## Cu₂As₇ (C2/m, #12), neutral As vacancy (V_As), As-rich
ML-r²SCAN results
formation energy: 1.12 eV

## Hf₆Rh₇Al₁₆ (Fm3̄m, #225), neutral Al vacancy (V_Al), Al-rich
ML-r²SCAN results
formation energy: 2.38 eV